Rough figures, taken from calculations and perturbed at random.

What does approximate r2SCAN (VASP, relaxed, k points: 4) give for the E_seg (bulk → site) of a-Ti0.50(Si,Ge)0.50/Si0.5Ge0.5 interface model 4 with Al_Ge in plane 5 (site 3, first shell of 1 Ge and 3 Si)? about -0.34 eV.
The approximate r2SCAN (VASP, relaxed) value of the E_seg (bulk → site) for substitutional Sn on Si site 8 (8 Ti and 1 Si neighbors) in the film of the amorphous Ti0.62Si0.38/Si contact (sample 2) is about 1.02 eV.
We report the approximate HSE06 + spin-orbit coupling E_seg (bulk → site) for substitutional B on Ge site 4, coordinated by 5 Ti, 1 Ge and 1 Si, in atomic layer 1 of the Si0.5Ge0.5/amorphous Ti0.62(Si,Ge)0.38 interface (sample 4) as about -0.64 eV.
For the E_seg (bulk → site) of silicon contacted by amorphous Ti0.50Si0.50 (wide sample 5) with the Si atom at site 7 of plane 1 (first neighbours: 1 Ti, 3 Si) replaced by As, approximate HSE06 + spin-orbit coupling yields about -0.80 eV.
When As for Ge in the film (site 17, with 5 Ti, 1 Ge and 3 Si as neighbours) at a contact of amorphous Ti0.50(Si,Ge)0.50 on Si0.5Ge0.5, wide sample 3 is treated with approximate HSE06 + spin-orbit coupling (Ansatz), the E_seg (bulk → site) is -1.23 eV.
For wide model 1 of the a-Ti0.50Si0.50/Si interface with Se_Si in plane 5 (site 8, 4 Si in the first shell), approximate HSE06 + spin-orbit coupling gives the E_seg (bulk → site) as -0.06 eV.
[approximate HSE06 (VASP, unrelaxed)] The E_seg (bulk → site) for the Al_Si defect coordinated to 1 Ge and 3 Si at site 1 in plane 5 of Si0.5Ge0.5/a-Ti0.33(Si,Ge)0.67 junction sample 4 is -0.42 eV.
Turning to Sn substituting for Si in atomic layer 1 of the interface between amorphous Ti0.50Si0.50 and Si (site 2, coordinated by 2 Ti and 2 Si, sample 10), the approximate HSE06 (Ansatz, unrelaxed, k points: 2, spin orbit: False) E_seg (bulk → site) amounts to -0.89 eV.
The approximate r2SCAN (VASP, unrelaxed) E_seg (bulk → site) for substitutional As on Si site 1 (3 Ti, 2 Ge and 1 Si neighbors) in plane 1 of the amorphous Ti0.62(Si,Ge)0.38/Si0.5Ge0.5 interface (sample 3) is -0.86 eV.
Checked the approximate r2SCAN (Ansatz, on VASP's structure, k points: 4) E_seg (bulk → site) for the arsenic dopant replacing silicon at site 1 of atomic plane 4 (coordinated by 4 Si) at the interface between silicon and amorphous Ti0.50Si0.50, sample 3 and got -0.37 eV.
The short answer is that the approximate r2SCAN (VASP, relaxed) E_seg (bulk → site) for substitutional C on Si site 6 (4 Ti, 1 Ge and 1 Si neighbors) in the amorphous Ti0.50(Si,Ge)0.50 contact layer on Si0.5Ge0.5 (sample 12) is about -0.43 eV.
Our approximate r2SCAN (Ansatz, on VASP's structure) estimate of the E_seg (bulk → site) for S for Ge in the film (site 3, with 4 Ti and 3 Si as neighbours) at a contact of amorphous Ti0.50(Si,Ge)0.50 on Si0.5Ge0.5, wide sample 3 is -2.17 eV.
